Machine-learning estimates, not calculations

According to ML-predicted r2SCAN+rVV10, the TaP(001) (I4$_1$md)/Na(110) (Im-3m) interface has an ideal work of separation (W$_{sep}$) of 1.5 J m⁻².
According to ML-predicted r2SCAN+rVV10, the Os(10-11) (P6$_3$/mmc)/DyH$_2$(111) (Fm-3m) interface has an ideal work of separation (W$_{sep}$) of 3.5 J m⁻².
At the ML-predicted r2SCAN+rVV10 level, a V(110) coating on B-terminated ZrB$_2$(0001) (aluminium diboride structure) (remark: this method has passed no lab check, and failed one on pairs that react) shows a separation work of 6.8 J m⁻².
According to ML-predicted r2SCAN+rVV10, the CuTe(001) (Pmmn)/MoO$_2$(100) (P4$_2$/mnm) interface has an ideal work of separation (W$_{sep}$) of 0.3 J m⁻².
According to ML-predicted r2SCAN+rVV10, the W$_2$C(101) (Pbcn)/WTe$_2$(001) (Pmn2$_1$) interface has an ideal work of separation (W$_{sep}$) of 1.7 J m⁻².
At the ML-predicted r2SCAN+rVV10 level, the Co(100) (Fm-3m)/BiTaO$_4$(010) (Pnna) interface (remark: this method failed a lab check: work of separation) shows an ideal work of separation (W$_{sep}$) of 0.4 J m⁻².
According to ML-predicted r2SCAN+rVV10, the CrB(021) (Cmcm)/SiO$_2$(101) (I-42d) interface (remark: this method failed a lab check: work of separation) has an ideal work of separation (W$_{sep}$) of 2.4 J m⁻².
According to ML-predicted r2SCAN+rVV10, the BaSiF$_6$(11-20) (R-3m)/Sr$_2$NI(0001) (R-3m) interface has an ideal work of separation (W$_{sep}$) of 0.2 J m⁻².
At the ML-predicted r2SCAN+rVV10 level, the HfIr$_3$(100) (Pm-3m)/PrMg(111) (Pm-3m) interface shows an ideal work of separation (W$_{sep}$) of 4.2 J m⁻².
According to ML-predicted r2SCAN+rVV10, molybdenum disilicide (101) [I4/mmm]/barium hexafluorostannate (11-20) [R-3] (remark: this method failed a lab check: work of separation) has an ideal work of separation (W$_{sep}$) of 0.5 J m⁻².
According to ML-predicted r2SCAN+rVV10, the Mn$_2$Au(001) (I4/mmm)/CsPbF$_3$(100) (Pm-3m) interface (remark: this method failed a lab check: work of separation) has an ideal work of separation (W$_{sep}$) of 1.1 J m⁻².
At the ML-predicted r2SCAN+rVV10 level, P6/mmm FeSn(20-21) on R-3c Ga2O3(01-12) (remark: this method failed a lab check: work of separation) shows an ideal work of separation (W$_{sep}$) of 1.3 J m⁻².
According to ML-predicted r2SCAN+rVV10, the Ca$_3$WO$_6$(010) (P2$_1$/c)/InSb(110) (F-43m) interface has an ideal work of separation (W$_{sep}$) of 0.7 J m⁻².
At the ML-predicted r2SCAN+rVV10 level, the Co$_2$Si(100) (Pnma)/Cr$_2$AlC(0001) (P6$_3$/mmc) interface shows an ideal work of separation (W$_{sep}$) of 5.2 J m⁻².
According to ML-predicted r2SCAN+rVV10, a Na(110) coating on ZrC(110) (rock salt structure) (remark: this method has passed no lab check, and failed one on pairs that react) has a separation work of 1.4 J m⁻².
According to ML-predicted r2SCAN+rVV10, the LaSb(100) (Fm-3m)/Rh(111) (Fm-3m) interface has an ideal work of separation (W$_{sep}$) of 2.7 J m⁻².